Formula & Symmetry & Case & Functional & Activation barrier for hopping [eV] \\
\hline
Ba2Cu2Cd2S5 & No. 12 & Cd interstitial migration, ion charge: 1, path: the easiest & ML-HSE06 on a learned potential's paths & 0.40 \\
Hg4Te3Se & No. 215 & migration of the Hg vacancy, ion charge: 2, path: the easiest & ML-HSE06 on a learned potential's paths & 0.87 \\
Zn3HgS4 & No. 121 & migration of the S vacancy, ion charge: -2, path: the easiest & ML-r²SCAN on a learned potential's paths & 1.28 \\
CsCr5S8 & No. 12 & migration of the Cs vacancy, ion charge: 3, path: the easiest & ML-HSE06 on a learned potential's paths & 1.09 \\